Properties predicted by machine learning for possibly hypothetical materials (not calculations)

We ran ML-r²SCAN on the (010) C₅H₈N₂O₄S surface [P2₁/c] and found that its ionization energy is 6.0 eV.

We ran ML-r2SCAN+rVV10 on the (011) RuZrH₃ surface [Cmcm] and found that its E_surf is 1.5 J/m².

We ran ML-r2SCAN, quasi-harmonic to first order on FeTe [P6/mmm] and found that its r2SCAN-calculated average linear thermal expansivity at T = 300 K is 18 ppm/°C.

We ran ML-r²SCAN on the (110) surface of RhPt8 [I4/mmm] and found that its work function is 5.6 eV.

We ran ML-TASK on Rh₂SrO₄ [Cmcm] and found that its estimated bandgap energy is 0.8 eV.

When Au₃Pd₂BiCuSr₈ [P1̄] is calculated with ML-HSE06, the estimated bandgap energy is 0.0 eV.

We ran ML-r²SCAN on LaY2TiN4 [P2/m] and found that its plasma energy is 3.9 eV.

When AlInLiGeSb [R3m] is calculated with ML-r2SCAN+rVV10, the bulk modulus is 52 GPa.

We ran ML-HSE06 on the (112̄0) TiCaO₃ surface [R3c] (from the bulk band edges) and found that its ionization energy is 7.6 eV.

When SrPt2CuGa [I-4m2] is calculated with ML-r²SCAN, the shear modulus of elasticity is 29 GPa.

We ran ML-HSE06 + spin-orbit coupling on Ga₀.₆₈₇₅In₀.₃₁₂₅P/In₀.₅Ga₀.₅As₀.₈₁₂₅P₀.₁₈₇₅ grown on AlAs₀.₆₂₅Sb₀.₃₇₅(001) (remark: this method failed a lab check) and found that its conduction band lineup (second layer measured from the first layer) is -0.4 eV.

We ran ML-r²SCAN on HgMg₃S₄ [P4̄m2] and found that its formation enthalpy is -1.3 eV per atom.